formula & theory & remark & energy of formation [eV/atom] \\
\hline
amorphous Si88C6N6 at 2.292 g/cm³ & ML-r2SCAN+rVV10 & a learned potential made the glass & 0.18 \\
amorphous Hf38Ni36Al26 oxide & ML-r2SCAN+rVV10 & a learned potential made the glass & -3.05 \\
amorphous Si56Pb31Sc13 oxide & ML-r2SCAN+rVV10 & a learned potential made the glass & -2.69 \\
amorphous (Si$_{0.63}$Hf$_{0.29}$Sn$_{0.08}$)O$_2$ & ML-r2SCAN+rVV10 & a learned potential made the glass & -3.04 \\
amorphous Zr69Ba20Ti11 oxide & ML-r2SCAN+rVV10 & a learned potential made the glass & -3.59 \\
amorphous S36Ta64 & ML-r2SCAN+rVV10 & a learned potential made the glass & -0.55 \\
amorphous Hf-Al-Si-O (cation ratio Hf:Al:Si = 45:28:27) & ML-r2SCAN+rVV10 & a learned potential made the glass & -3.36 \\
amorphous Sb29Sn13Te47S11 & ML-r2SCAN+rVV10 & a learned potential made the glass & -0.09 \\
amorphous Ge-doped B$_2$O$_3$ (11 cation % Ge) & ML-r2SCAN+rVV10 & a learned potential made the glass & -2.45 \\
amorphous Sn48Ga42In10 oxide & ML-r2SCAN+rVV10 & a learned potential made the glass & -1.84 \\
amorphous Si-Sr-Al-O (cation ratio Si:Sr:Al = 41:32:27) & ML-r2SCAN+rVV10 & a learned potential made the glass & -3.21 \\
amorphous Ge27Se60Te13 & ML-r2SCAN+rVV10 & a learned potential made the glass & -0.14 \\